# Values estimated by a neural network

ZrSi2–AlGaN2(0001) interface / ML-r2SCAN meta-GGA / interfacial energy: 0.7 J/m2
Zn(0001)/RuO2(110) / ML-r2SCAN+rVV10 (remark: this method failed a lab check) / reversible work per unit area to separate the interface into two free surfaces: 1.7 J/m2